Surrogate-model predictions

YB2(11-20) (P6/mmm)/Al2O3(100) (C2/m) interface by ML-r2SCAN+rVV10 (remark: this method failed a lab check: work of separation) => work of separation W_sep 1.12 J m-2
VH2(110) (Fm-3m)/C(0001) (P6_3/mmc) interface by ML-r2SCAN+rVV10 => work of separation W_sep 0.68 J m-2
MoP(0001) (P-6m2)/BaHI(001) (P4/nmm) interface by ML-r2SCAN+rVV10 (remark: this method failed a lab check: work of separation) => work of separation W_sep 0.95 J m-2
SrCl2(111) (Fm-3m)/CoCr2O4(100) (Fd-3m) interface by ML-r2SCAN+rVV10 => work of separation W_sep 1.04 J m-2
corundum-type Ga2O3(0001) covered by Ce(001) by ML-r2SCAN+rVV10 (remark: this method failed a lab check: a work of adhesion's change between two substrates) => work of separation W_sep 2.61 J m-2
Be(10-11) (P6_3/mmc)/AgScO2(01-12) (R-3m) interface by ML-r2SCAN+rVV10 (remark: this method failed a lab check: work of separation) => work of separation W_sep 1.98 J m-2
LaPd3(111) (Pm-3m)/TiSi2(010) (Cmcm) interface by ML-r2SCAN+rVV10 => work of separation W_sep 2.85 J m-2
P6/mmm LaCu2(0001) on Pm-3m ScRh3(111) by ML-r2SCAN+rVV10 => work of separation W_sep 3.29 J m-2
YCu5(10-10) (P6/mmm)/Ca(100) (Fm-3m) interface by ML-r2SCAN+rVV10 => work of separation W_sep 1.96 J m-2
ZrH2(101) (I4/mmm)/RbHoS2(10-14) (R-3m) interface by ML-r2SCAN+rVV10 (remark: this method failed a lab check: work of separation) => work of separation W_sep 0.77 J m-2
P63/mmc Hf(0001) on Pm-3m NdB6(111) by ML-r2SCAN+rVV10 => work of separation W_sep 3.18 J m-2
Fm-3m AgBr(110) on P213 ZrOS(110) by ML-r2SCAN+rVV10 => work of separation W_sep 0.94 J m-2
Pm-3m SrMg(110) on F-43m CuI(110) by ML-r2SCAN+rVV10 (remark: this method failed a lab check: work of separation) => work of separation W_sep 1.23 J m-2
CdSe(10-10) (P6_3mc)/Li3P(0001) (P6_3/mmc) interface by ML-r2SCAN+rVV10 => work of separation W_sep 0.96 J m-2
TaO2(100) (P4_2/mnm)/Pa(110) (I4/mmm) interface by ML-r2SCAN+rVV10 => work of separation W_sep 2.89 J m-2
Fm-3m Th(100) on I41/a CaZnF4(001) by ML-r2SCAN+rVV10 (remark: this method failed a lab check: work of separation) => work of separation W_sep 1.77 J m-2